Approximate values: calculated results with some random noise added.

Density functional theory with approximate HSE06 puts the metastable transition level ε(0/−1) measured down from the CBM for the strontium-vacancy pair (Sr_{La}–V_{La}) in hexagonal lanthanum oxide (P-3m1, #164) (remark: the host may rearrange around Sr_La–v_La(0)) at 3.4 eV.
Next is the scandium-tungsten pair (Sc_{Hf}–W_{Hf}) in ordered Hf0.5Zr0.5O2 (Pc, #7, alloy with ordered site occupancy) (remark: some electrons of Sc_Hf–W_Hf(-4) may be the host's own), where approximate HSE06 puts the metastable transition level ε(−3/−4) measured down from the CBM at about 0.56 eV.
If approximate HSE06 is used for the lanthanum-sulfur pair (La_{Hf}–S_{O}) in monoclinic hafnium oxide (remark: a level of La_Hf–S_O may be missing), the resulting metastable transition level ε(0/−1) measured down from the CBM is 3.86 eV.
The approximate HSE06 functional places the metastable transition level ε(−2/−3) measured down from the CBM for the calcium-nitrogen pair (Ca_{Zr}–N_{O}) in monoclinic zirconia (P2_1/c, #14) at 2.64 eV.
Based on approximate HSE06, the metastable transition level ε(0/−1) measured down from the CBM for the nitrogen-oxygen pair (N_{C}–O_{C}) in 4H-silicon carbide (P6_3mc, #186) is estimated at 0.24 eV.
Our approximate HSE06 estimate of the metastable transition level ε(−1/−2) measured down from the CBM for Al on Si's site next to P on Si's site in ZrSiO4 (I41/amd) is about 0.88 eV.
Density functional theory with approximate HSE06 puts the metastable transition level ε(−1/−2) measured down from the CBM for the nitrogen-vacancy pair (N_{O}–V_{O}) in zirconium silicate (I4_1/amd, #141) at 0.75 eV.
According to approximate HSE06, the metastable donor ionization energy (+1/0) for the silicon-oxygen pair (Si_{Ga}–O_{i}) in β-gallium oxide equals about 0.9 eV.
Within approximate HSE06, the metastable transition level ε(+2/+1) measured down from the CBM for Al on La's site next to N on O's site in hexagonal La2O3 (P-3m1) comes to 2.91 eV.
With exchange and correlation described by approximate HSE06, the metastable transition level ε(+5/+4) measured down from the CBM for N on O's site next to Sr on Hf's site in HfO2 (Pca21) (remark: the host may rearrange around N_O–Sr_Hf(+5); N_O–Sr_Hf(+5) may not be converged) is about 3.7 eV.
The metastable transition level ε(+6/+5) measured down from the CBM that approximate HSE06 assigns to the carbon-silicon pair (C_{O}–Si_{Hf}) in ordered Hf0.5Zr0.5O2 (Pc, #7, alloy with ordered site occupancy) (remark: the host may rearrange around C_O–Si_Hf(+6); C_O–Si_Hf(+6) may not be converged) is 2.0 eV.
Approximate HSE06 predicts the metastable transition level ε(+7/+6) measured down from the CBM for N on O's site next to W on Hf's site in HfZrO4 (Pc, an ordered alloy) (remark: the host may rearrange around N_O–W_Hf(+7); N_O–W_Hf(+7) may not be converged; a level of N_O–W_Hf may be missing) to be about 5.13 eV.
